Estimated by a model fitted to DFT

RuAl2(101)/Ba4As2O(001) stack by ML-predicted r²SCAN+rVV10 → work of separation 1 J/m²
LaCd(100)/MgAl2C2(10-11) stack by ML-predicted r²SCAN+rVV10 (remark: this method failed a lab check: work of separation) → work of separation 1.7 J/m²
SrHg(100)/LaOF(001) stack by ML-predicted r²SCAN+rVV10 (remark: this method failed a lab check: work of separation) → work of separation 1.1 J/m²
TaIr3(100)/SrRuO3(010) stack by ML-predicted r²SCAN+rVV10 → work of separation 5.1 J/m²
film of Hf(0001) on Zr-ended ZrB2(0001) (aluminium diboride type) by ML-predicted r²SCAN+rVV10 (remark: this method has passed no lab check, and failed one on pairs that react) → work of separation 3.9 J/m²
Nb3B2(100)/Ta2Ni(110) stack by ML-predicted r²SCAN+rVV10 → work of separation 4.8 J/m²
P63/mmc AlTi4N3(0001) on P4/nmm BiOF(001) by ML-predicted r²SCAN+rVV10 (remark: this method failed a lab check: work of separation) → work of separation 2.4 J/m²
Cu3TaTe4(100)/NaBr(100) stack by ML-predicted r²SCAN+rVV10 → work of separation 0.4 J/m²